* orthorhombic lanthanum disilicide (P222₁): ML-r2SCAN meta-GGA interband ε2 at 0.75 eV 46.9
* tetragonal Hf₄Ir₃Ti₁₆ (P4/mmm): ML-r2SCAN meta-GGA interband ε2 at 0.75 eV 53
* Ti5In6 (Immm): ML-r2SCAN meta-GGA interband ε2 at 0.75 eV 39.4
* cubic NbCoAu₄ (F4̄3m): ML-r2SCAN meta-GGA interband ε2 at 0.75 eV 59
* FePd7Be8 (Cmmm): ML-r2SCAN meta-GGA interband ε2 at 0.75 eV 41.6
* Er3Cu20As6 (Fm-3m): ML-r2SCAN meta-GGA interband ε2 at 0.75 eV 39.3
* tetragonal VCu₂ZnGe (P4/nmm): ML-r2SCAN meta-GGA interband ε2 at 0.75 eV 37.6
* orthorhombic La₅CoGe₂ (Pnma): ML-r2SCAN meta-GGA interband ε2 at 0.75 eV 36.6
* monoclinic Be₂GeB (P2₁/c): ML-r2SCAN meta-GGA interband ε2 at 0.75 eV 13.7
* hexagonal Cu₈AsBi₂ (P6̄m2): ML-r2SCAN meta-GGA interband ε2 at 0.75 eV 52
* monoclinic La₄Al₃As₂Ru (C2/m): ML-r2SCAN+rVV10 interband ε2 at 0.75 eV 27.1
* tetragonal CaMg₂Y₂ (I4/mmm): ML-r2SCAN meta-GGA interband ε2 at 0.75 eV 45.2
* cubic BaYPd₄ (F4̄3m): ML-r2SCAN meta-GGA interband ε2 at 0.75 eV 27.6
* tetragonal ordered W₀.₅Mo₀.₅Pd (I4/mmm): ML-r2SCAN meta-GGA interband ε2 at 0.75 eV 56
* tetragonal ZrV₄Ca₅ (P4/mmm): ML-r2SCAN meta-GGA interband ε2 at 0.75 eV 35.1
* ScHgBi2 (P4/nmm): ML-r2SCAN+rVV10 interband ε2 at 0.75 eV 40.2